{"compound": "monoclinic Y₂Ag₅F₁₂", "space_group": "C2/m, monoclinic", "method": "ML-r²SCAN", "bulk modulus B [GPa]": 60}
{"compound": "orthorhombic CaScNi₂In₄", "space_group": "Amm2, orthorhombic", "method": "ML-r²SCAN", "bulk modulus B [GPa]": 79}
{"compound": "tetragonal Cu₂BeYS₄", "space_group": "I4̄, tetragonal", "method": "ML-r²SCAN", "bulk modulus B [GPa]": 82}
{"compound": "triclinic Al₈NiAs₇O₈", "space_group": "P1̄, triclinic", "method": "ML-r2SCAN+rVV10", "bulk modulus B [GPa]": 85}
{"compound": "C14H10ClN3O4", "space_group": "P-1", "method": "ML-r2SCAN+rVV10", "bulk modulus B [GPa]": 15}
{"compound": "triclinic C₁₄H₂₀CoAuN₄O₁₂", "space_group": "P1̄, triclinic", "method": "ML-r2SCAN+rVV10", "bulk modulus B [GPa]": 22}
{"compound": "Y2ZrIr4In3", "space_group": "P-4m2", "method": "ML-r²SCAN", "bulk modulus B [GPa]": 134}
{"compound": "cubic FrLiMoO₄", "space_group": "F4̄3m, cubic", "method": "ML-r2SCAN+U", "bulk modulus B [GPa]": 34}
{"compound": "tetragonal YRhGaIr₄", "space_group": "P4/mmm, tetragonal", "method": "ML-r²SCAN", "bulk modulus B [GPa]": 235}
{"compound": "monoclinic Cd₂Bi₂Te₅", "space_group": "P2₁, monoclinic", "method": "ML-r2SCAN+rVV10", "bulk modulus B [GPa]": 26}
{"compound": "tetragonal Hf₂Ti₃Ni₃SbAs₇", "space_group": "P4/nmm, tetragonal", "method": "ML-r²SCAN", "bulk modulus B [GPa]": 129}
{"compound": "orthorhombic V₅W₄Ru", "space_group": "Amm2, orthorhombic", "method": "ML-r²SCAN", "bulk modulus B [GPa]": 266}
{"compound": "tetragonal Ca₉Al₄", "space_group": "I4/m, tetragonal", "method": "ML-r²SCAN", "bulk modulus B [GPa]": 28}
{"compound": "monoclinic Hf₃W₁₂MoCo₂₄", "space_group": "Cm, monoclinic", "method": "ML-r²SCAN", "bulk modulus B [GPa]": 250}
{"compound": "Ce2PtC2", "space_group": "I4/mmm", "method": "ML-r²SCAN", "bulk modulus B [GPa]": 112}
{"compound": "monoclinic La₂CrSn₃WO₁₂", "space_group": "P2/c, monoclinic", "method": "ML-r²SCAN", "bulk modulus B [GPa]": 127}